Estimated by a model fitted to DFT

Task: estimate the estimated HSE result for the Cu–Be complex (Cu_{Hf}–Be_{Hf}) in monoclinic HfO2 (No. 14) (remark: shallow levels aren't counted).
Answer: (0/+) donor level above the valence band 0.56 eV

Q: What does ML-HSE give for the Sc–Na complex (Sc_{Zn}–Na_{In}) in InGaZnO4 (No. 10) (chemically ordered alloy) (remark: shallow levels aren't counted)?
A: The (−/0) acceptor level above the valence band is 0.61 eV.

Q: What does surrogate HSE give for Be on W's site next to Mo on W's site in 2H-WS2 (P63/mmc) (remark: shallow levels aren't counted)?
A: The (2−/−) double acceptor level above the valence band is 0.66 eV.

Q: What does surrogate HSE give for Cu on Ga's site next to interstitial Li in wurtzite GaN (P63mc) (remark: shallow levels aren't counted)?
A: The (−/0) acceptor level above the valence band is 1.06 eV.

Q: What does estimated HSE give for N on C's site next to interstitial Li in 3C-SiC (F-43m) (remark: shallow levels aren't counted)?
A: The (0/2+) transition level above the valence band is 2.07 eV.

Q: What does estimated HSE give for the Mg–In complex (Mg_{i}–In_{Mg}) in MgO (remark: shallow levels aren't counted)?
A: The (0/+) donor level above the valence band is 5.92 eV.

Q: What does ML-predicted HSE give for the Ti–F complex (Ti_{B}–F_{N}) in hexagonal BN (remark: shallow levels aren't counted)?
A: The (2−/−) double acceptor level above the valence band is 5.23 eV.

Task: estimate the estimated HSE result for the Cr–S complex (Cr_{i}–S_{O}) in beta-Ga2O3 (No. 12) (remark: shallow levels aren't counted).
Answer: (2+/3+) triple donor level above the valence band 1.35 eV

Q: What does estimated HSE give for the Ca–Be complex (Ca_{Ce}–Be_{Ce}) in ceria (CeO2) (remark: shallow levels aren't counted)?
A: The (−/0) acceptor level above the valence band is 1.1 eV.

Q: What does estimated HSE give for the N–Ba complex (N_{i}–Ba_{Zr}) in monoclinic ZrO2 (No. 14) (remark: shallow levels aren't counted)?
A: The (4−/3−) transition level above the valence band is 4.18 eV.

Q: What does ML-HSE give for the Li–Ga complex (Li_{Sn}–Ga_{O}) in rutile SnO2 (No. 136) (remark: shallow levels aren't counted)?
A: The (−/0) acceptor level above the valence band is 2.77 eV.

Task: estimate the ML-HSE result for the Ge–Ca complex (Ge_{In}–Ca_{In}) in bixbyite In2O3 (No. 206) (remark: shallow levels aren't counted).
Answer: (0/+) donor level above the valence band 0.47 eV

Task: estimate the estimated HSE result for Cl on O's site next to P on Ti's site in anatase TiO2 (I41/amd) (remark: shallow levels aren't counted).
Answer: (4+/8+) transition level above the valence band 0.71 eV

Q: What does estimated HSE give for the Mn–Mg complex (Mn_{i}–Mg_{Si}) in zinc-blende SiGe (chemically ordered alloy) (remark: shallow levels aren't counted)?
A: The (−/0) acceptor level above the valence band is 0.75 eV.

Q: What does ML-HSE give for the K–Ta complex (K_{i}–Ta_{Zn}) in ZnO (remark: shallow levels aren't counted)?
A: The (+/2+) double donor level above the valence band is 2.47 eV.

Q: What does surrogate HSE give for Na on In's site next to Y on In's site in zinc-blende InP (F-43m) (remark: shallow levels aren't counted)?
A: The (2−/−) double acceptor level above the valence band is 0.42 eV.